Approximate values: calculated results with some random noise added.

We report the approximate HSE06 binding energy Eb for neutral pair from neutral constituents (positive means attraction) for germanium at a substitutional site neighboring tellurium at a substitutional site in Si as -0.39 eV.
The approximate HSE06 number for the binding energy Eb for neutral pair from neutral constituents (positive means attraction) of indium at a substitutional site neighboring zinc at a substitutional site in Si is about 0.95 eV.
Density functional theory with approximate HSE06 puts the binding energy Eb for neutral pair from neutral constituents (positive means attraction) for aluminum at a substitutional site neighboring selenium at a substitutional site in Si at 1.88 eV.
What does approximate HSE06 give for the binding energy Eb for neutral pair from neutral constituents (positive means attraction) of arsenic-site sulfur neighboring a vacant arsenic site in GaAs (remark: the host may rearrange around S_As–v_As(0); S_As–v_As can rearrange into a lower defect; v_As can rearrange into a lower defect)? 0.7 eV.
For nitrogen-site oxygen neighboring a vacant nitrogen site in AlN, we find the approximate HSE06 binding energy Eb for neutral pair from neutral constituents (positive means attraction) to be about 1.37 eV.
Result for Se on Si's site next to interstitial Ni in diamond cubic Si (Fd-3m), approximate HSE06 level, binding energy Eb for neutral pair from neutral constituents (positive means attraction): 0.72 eV.
The entry for N on O's site next to interstitial H in rutile SnO2 (P42/mnm) records the approximate HSE06 binding energy Eb for neutral pair from neutral constituents (positive means attraction) as 2.17 eV.
Density functional theory with approximate HSE06 puts the binding energy Eb for neutral pair from neutral constituents (positive means attraction) for Ga on Sb's site next to interstitial H in zinc-blende GaSb (F-43m) (remark: Ga_Sb(0) may not be converged) at about 2.08 eV.
For the binding energy Eb for neutral pair from neutral constituents (positive means attraction) for silicon-site aluminum neighboring silicon-site tin in quartz (SiO2) (P3221, #154), the approximate HSE06 value is about 0.5 eV.
Estimated binding energy Eb for neutral pair from neutral constituents (positive means attraction) for zirconium-site magnesium neighboring zirconium-site magnesium in monoclinic ZrO2 (P21/c, #14) (remark: the host may rearrange around Mg_Zr–Mg_Zr(0)) (approximate HSE06): 1.2 eV.
With approximate HSE06, the binding energy Eb for neutral pair from neutral constituents (positive means attraction) for C on S's site next to Re on W's site in 2H-WS2 (P63/mmc) (remark: the donor level of Re_W is probably too deep) is 1.30 eV.
For a system consisting of Ge on C's site next to Sn on C's site in C (Fd-3m) (remark: Ge_C–Sn_C(0) may not be converged), the approximate HSE06 binding energy Eb for neutral pair from neutral constituents (positive means attraction) is -3.53 eV.
The value we adopt for the approximate HSE06 binding energy Eb for neutral pair from neutral constituents (positive means attraction) of hafnium-site zirconium neighboring fluorine in an interstitial position in monoclinic HfO2 (remark: the host may rearrange around Zr_Hf–F_i(0); Zr_Hf–F_i can rearrange into a lower defect; the host may rearrange around F_i(0); F_i can rearrange into a lower defect) is 0.17 eV.
In the approximate HSE06 description of a boron antisite on the nitrogen site neighboring nitrogen-site carbon in hexagonal BN, the binding energy Eb for neutral pair from neutral constituents (positive means attraction) is about 0.68 eV.
